Estimated by a model fitted to DFT

ML-predicted HSE06 run on 4H-SiC, Mg substituting for C and one O atom in place of a host Si atom on neighbouring sites finished: binding energy (positive if they attract) (Mg_C(-2) + O_Si(0) → Mg_C–O_Si(-2)) = 3.05 eV
ML-predicted HSE06 run on monoclinic HfO2, Si atom occupying a Hf site next to an extra, interstitial C atom finished: energy lowering upon pairing, Si_Hf(-1) + C_i(-2) → Si_Hf–C_i(-3) = 1.39 eV
ML-HSE06 run on h-BN (P63/mmc), complex of an extra H atom between lattice sites and an interstitial Mn atom at nearest-neighbour separation finished: equilibrium binding energy at the valence band's top = -1.68 eV
ML-predicted HSE06 run on ZB InP, Li at an In site paired with Se replacing a P atom finished: complex binding energy, Li_In(-2) + Se_P(+1) → Li_In–Se_P(-1) = 1.01 eV